Estimates, from a fitted model

Columns: ML-estimated highest phonon frequency ω_max [cm^-1]; ML-estimated bulk modulus [GPa]; ML-estimated characteristic Debye temperature [K]; ML-estimated polycrystalline shear modulus [GPa]
In₁.₉Ga₀.₁O₃: 664 180 426 65
BSeCN: 2354 17.5 242 12
Sr₂Fe₀.₁Ni₀.₉TeO₆: 756 143 394 52
Fe0.97In0.03Br2: 251 20.0 163 11
Al₀.₉₈Ga₀.₀₂Br₃: 448 7.6 113 3.9
SiTeS₄: 579 18.5 213 12
Pr₀.₁Eu₀.₉: 107 12.8 122 9
CaIr₀.₆Pt₀.₄O₃: 680 168 385 64
Fd-3m Zn₀.₉₈₂Cr₂.₀₀₆Al₀.₀₀₃₇Y₀.₀₀₀₃O₄: 683 207 586 80
NdNbTe₄: 229 43.9 178 22
Li₃NbO₈: 873 58 475 35
Cd2PdCl6: 312 25.7 181 11
NaFePHO₅: 2181 78 519 43
AgAl₂AsSe₂: 399 62 258 24
K3Ni2Cl9: 343 16.8 199 8
C2/m Sr₂NiTe₀.₂₇Se₀.₇₃O₆: 794 130 393 48
SrRu₀.₅₉Pt₀.₄₁O₃: 680 166 355 51
Ce₃CoO₅: 544 132 375 57
Sr₂MgTi₂O₇: 765 153 556 90
CoC5O2Na5Cl2: 1745 29.1 305 14
Cs₂ReI₆: 189 11.8 96.5 5.9
BaPb(PdO₃)₃: 669 95 308 39
Mn₈CrNi₃O₂₃: 763 134 522 66
Fe₀.₅SbIn₀.₅: 209 61 235 33